AlGaN2(10-10) with a Hf5Ge3 overlayer
functional: ML-r2SCAN with HSE06 band edges
remark: this method failed a lab check
hole barrier: 2.6 eV